Estimated by a model fitted to DFT

With ML-estimated r2SCAN+rVV10, we obtain for hexagonal TiSe (10-10) on trigonal MgBr2 (0001) (remark: this method failed a lab check: work of separation) a W_sep of 0.2 J m⁻².
With ML-estimated r2SCAN+rVV10, we obtain for P63/mmc Sc2O2S(0001) on Cmcm BaZnOS(110) a W_sep of 1.1 J m⁻².
With ML-estimated r2SCAN+rVV10, we obtain for orthorhombic RuB2 (110) on full-Heusler Co2MnAl (100) a W_sep of 4.2 J m⁻².
With ML-estimated r2SCAN+rVV10, we obtain for hexagonal Tc (10-10) on tetragonal TiGa3 (101) a W_sep of 3.9 J m⁻².